Surrogate-model predictions.

[ML-r2SCAN] hexagonal P7 Pt12 Sc2 [#176]: plasmonic figure of merit −ε′/ε″ at 633 nm = 0.00
[ML-r2SCAN] rhombohedral Au5 Cu5 Mg2 [#166]: plasmonic figure of merit −ε′/ε″ at 633 nm = 2.17
[ML-r2SCAN] orthorhombic Ag6 Mg5 Sn1 [#65]: plasmonic figure of merit −ε′/ε″ at 633 nm = 0.68
[ML-r2SCAN] Ca2Al3Zr2 [Cmcm]: plasmonic figure of merit −ε′/ε″ at 633 nm = 0.09
[ML-r2SCAN] orthorhombic Mo1 Sn5 [#51]: plasmonic figure of merit −ε′/ε″ at 633 nm = 0.00
[ML-r2SCAN] tetragonal Ba2 Pd4 Sb3 Sn1 [#115]: plasmonic figure of merit −ε′/ε″ at 633 nm = 0.73
[ML-r2SCAN] tetragonal Au3 Ba4 Bi1 [#139]: plasmonic figure of merit −ε′/ε″ at 633 nm = 0.18
[ML-r2SCAN] tetragonal Ba2 Pa2 Si1 Y5 Zn1 [#129]: plasmonic figure of merit −ε′/ε″ at 633 nm = 0.14
[ML-r2SCAN] Ac8IrCo2 [P1]: plasmonic figure of merit −ε′/ε″ at 633 nm = 0.19
[ML-r2SCAN] monoclinic B3 Ta1 [#12]: plasmonic figure of merit −ε′/ε″ at 633 nm = 0.26
[ML-r2SCAN] triclinic Au3 In1 Pd7 [#1]: plasmonic figure of merit −ε′/ε″ at 633 nm = 0.48
[ML-r2SCAN] Rh8VSi2 [Immm]: plasmonic figure of merit −ε′/ε″ at 633 nm = 0.22